amorphous Al71Fe29 oxide; ML-r²SCAN+rVV10 (remark: a learned potential made the glass); formation energy per atom (E_form): -2.93 eV/atom
amorphous Si54Al24Y22 oxynitride with 26% N; ML-r²SCAN+rVV10 (remark: a learned potential made the glass); formation energy per atom (E_form): -2.70 eV/atom